# Values estimated by a neural network for materials that may not exist (not calculations)

[ML-r²SCAN] (001) Rb3Ag4Sn4 surface (Immm): E_ads(S) from r2SCAN = -1.35 eV
[ML-RPBE] ErCoC (P42/mmc), (112) surface: RPBE adsorption energy of O = -1.58 eV
[ML-RPBE] (001) Cu4AlB4 surface (Immm): RPBE adsorption energy of O = -0.57 eV
[ML-RPBE] (010) MgTi2N3 surface (Pnma): RPBE adsorption energy of C = 3.62 eV